Estimated by a model fitted to DFT

According to ML-predicted HSE06, As on O's site next to Y on Ga's site in beta-Ga2O3 [C2/m] (remark: shallow levels aren't counted) has a transition level above valence band (+1/0) of 2.5 eV. According to ML-HSE06, a nearest-neighbor pair of Se at a N site and substitutional Ga on the Al sublattice in wurtzite AlN (remark: shallow levels aren't counted) has a ε(+1/0) referenced to the valence band edge of 5.12 eV. At the surrogate HSE06 level, Li at a Si site next to a Li_i interstitial in alpha-quartz SiO2 [P3221] (remark: shallow levels aren't counted) shows a -1/-2 ionization level above the VBM of 3.83 eV. At the estimated HSE06 level, a complex of oxygen substituting for hafnium and zirconium in place of one hafnium atom in monoclinic HfO2 [P21/c] shows a binding energy (positive if they attract) (O_Hf(-4) + Zr_Hf(0) → O_Hf–Zr_Hf(-4)) of 0.29 eV. At the surrogate HSE06 level, Cl_O + V_O complex in charge state +3 in hexagonal La2O3 shows a rate-limiting migration barrier of 1.38 eV. According to surrogate HSE06, migration of interstitial Bi in GeO2 [P3121] (α-quartz, charge +3) has a migration enthalpy of 0.83 eV. At the ML-HSE06 level, vacancy-mediated hafnium diffusion in ZnS [F-43m] (zinc-blende, on Zn's site, paired with a vacancy of Zn, charge -2) shows a diffusion barrier of 1.75 eV. According to surrogate HSE06, a single Fe interstitial and Si occupying one C site side by side in 4H-SiC (remark: shallow levels aren't counted) has a depth of the +3/+2 level below the CBM of 3.06 eV. At the surrogate HSE06 level, the 1NN complex of one O atom in an interstitial position with the Cl_i defect in silicon shows a binding energy (positive if they attract) (Cl_i(+1) + O_i(0) → Cl_i–O_i(+1)) of 0.72 eV. According to ML-predicted HSE06, Se at a site normally held by O with the F_O substitutional defect as its nearest neighbour in rock-salt MgO has a binding energy at E_F = the conduction band's bottom of 0.28 eV. At the ML-estimated r2SCAN level, Pd_int in the 0 charge state in ZnTe (zinc-blende) shows an activation energy for migration of 0.4 eV. According to estimated r2SCAN, interstitial Ru atoms in charge state +1 in rhombohedral YOF has a migration enthalpy of 2.04 eV.